Estimated by a model fitted to DFT

Q: What does surrogate r2SCAN+rVV10 give for P63mc Ru7B3(11-20) on Fm-3m Mg2Sn(110) (remark: this method failed a lab check: work of separation)?
A: The interfacial work of separation is 3.2 J/m^2.

Q: What does surrogate r2SCAN+rVV10 give for Cd(0001) in contact with ZnO(11−20) (wurtzite type) (remark: this method failed a lab check: a work of adhesion's change between two substrates)?
A: The interfacial work of separation is 0.9 J/m^2.

Q: What does surrogate r2SCAN+rVV10 give for cubic PbSe(100) deposited on cubic RbMnF3(100)?
A: The interfacial work of separation is 0.7 J/m^2.

Task: estimate the surrogate r2SCAN+rVV10 result for Pm-3m SrMg(111) on P63/mmc Tl(0001).
Answer: interfacial work of separation 1.2 J/m^2

Q: What does surrogate r2SCAN+rVV10 give for rhombohedral Ti2O3(01-12) deposited on cubic LaAlO3(100) (remark: this method failed a lab check: work of separation)?
A: The interfacial work of separation is 2.7 J/m^2.

Q: What does surrogate r2SCAN+rVV10 give for face-centered cubic Au(100) deposited on orthorhombic HfSi2(021)?
A: The interfacial work of separation is 2.7 J/m^2.

Task: estimate the surrogate r2SCAN+rVV10 result for orthorhombic IrSi(101) deposited on SiO2(101) [P4_12_12] (remark: this method failed a lab check: work of separation).
Answer: interfacial work of separation 2.4 J/m^2

Task: estimate the surrogate r2SCAN+rVV10 result for TaN(10-11) [P-62m] deposited on cubic AlP(110) (remark: this method failed a lab check: work of separation).
Answer: interfacial work of separation 2.1 J/m^2

Q: What does surrogate r2SCAN+rVV10 give for tetragonal TaMoN(001) deposited on orthorhombic ScGe(111)?
A: The interfacial work of separation is 1.4 J/m^2.

Q: What does surrogate r2SCAN+rVV10 give for Fm-3m RbF(100) on P63/mmc WSe2(0001)?
A: The interfacial work of separation is 0.3 J/m^2.

Task: estimate the surrogate r2SCAN+rVV10 result for R-3m LiCoO2(0001) on Fddd RuGa2(001).
Answer: interfacial work of separation 1.1 J/m^2

Task: estimate the surrogate r2SCAN+rVV10 result for Ca(001) on ZrSi(210) (FeB structure) (remark: this method has passed no lab check, and failed one on pairs that react).
Answer: interfacial work of separation 1.7 J/m^2

Q: What does surrogate r2SCAN+rVV10 give for Pm-3m CoAl(110) on Fm-3m TbAs(100)?
A: The interfacial work of separation is 2 J/m^2.

Q: What does surrogate r2SCAN+rVV10 give for monoclinic Ni3Sn4(100) deposited on face-centered cubic Rh(110)?
A: The interfacial work of separation is 4 J/m^2.

Task: estimate the surrogate r2SCAN+rVV10 result for orthorhombic ScSi(001) deposited on tetragonal MgH2(100) (remark: this method failed a lab check: work of separation).
Answer: interfacial work of separation 1.1 J/m^2

Q: What does surrogate r2SCAN+rVV10 give for cubic Cu3Au(110) deposited on monoclinic PbTi3O7(100) (remark: this method failed a lab check: work of separation)?
A: The interfacial work of separation is 1 J/m^2.

Task: estimate the surrogate r2SCAN+rVV10 result for cubic LaPd3(100) deposited on cubic Co2MnGa(100).
Answer: interfacial work of separation 4.7 J/m^2

Q: What does surrogate r2SCAN+rVV10 give for Pm-3m ScPt(110) on Pm-3m LaSn3(110)?
A: The interfacial work of separation is 2.1 J/m^2.

Q: What does surrogate r2SCAN+rVV10 give for CuAu-I-type MnPt(001) deposited on tetragonal Ti4O5(001)?
A: The interfacial work of separation is 2.3 J/m^2.

Q: What does surrogate r2SCAN+rVV10 give for TiSi2(001) [Cmcm] deposited on α-V3S(101)?
A: The interfacial work of separation is 3.2 J/m^2.

Q: What does surrogate r2SCAN+rVV10 give for cubic Ti2C(111) deposited on hexagonal WS2(0001) (remark: this method failed a lab check: work of separation)?
A: The interfacial work of separation is 2.9 J/m^2.

Q: What does surrogate r2SCAN+rVV10 give for hexagonal Ta2GaC(0001) deposited on hexagonal Nb5N6(0001)?
A: The interfacial work of separation is 2.5 J/m^2.

Q: What does surrogate r2SCAN+rVV10 give for tetragonal Pt2Si(101) deposited on D0a Cu3Al(100)?
A: The interfacial work of separation is 2.9 J/m^2.

Task: estimate the surrogate r2SCAN+rVV10 result for orthorhombic Cu2GeTe3(121) deposited on trigonal SrSb2O6(10-11) (remark: this method failed a lab check: work of separation).
Answer: interfacial work of separation 0.8 J/m^2

Q: What does surrogate r2SCAN+rVV10 give for Fm-3m Rh(110) on P-43m Cu3TaSe4(100) (remark: this method failed a lab check: work of separation)?
A: The interfacial work of separation is 1.9 J/m^2.

Task: estimate the surrogate r2SCAN+rVV10 result for cubic Ir(100) deposited on rhombohedral B13C2(01-12).
Answer: interfacial work of separation 6 J/m^2

Task: estimate the surrogate r2SCAN+rVV10 result for I4/mmm Gd2BiO2(001) on P63/mmc Al5C3N(0001) (remark: this method failed a lab check: work of separation).
Answer: interfacial work of separation 1.5 J/m^2

Q: What does surrogate r2SCAN+rVV10 give for ε-GaSe(0001) deposited on monoclinic NdPO4(010)?
A: The interfacial work of separation is 0.2 J/m^2.

Task: estimate the surrogate r2SCAN+rVV10 result for Sr(111) on Al2O3(01−12) (corundum structure) (remark: this method failed a lab check: a work of adhesion's change between two substrates).
Answer: interfacial work of separation 1 J/m^2

Task: estimate the surrogate r2SCAN+rVV10 result for chalcopyrite-type ZnSnSb2(110) deposited on orthorhombic Rb2ZnCl4(010).
Answer: interfacial work of separation 0.3 J/m^2

Q: What does surrogate r2SCAN+rVV10 give for β-Co(111) deposited on cubic ZrO2(111) (remark: this method failed a lab check: work of separation)?
A: The interfacial work of separation is 1.2 J/m^2.

Task: estimate the surrogate r2SCAN+rVV10 result for orthorhombic CaBr2(010) deposited on tetragonal MgH2(110).
Answer: interfacial work of separation 0.6 J/m^2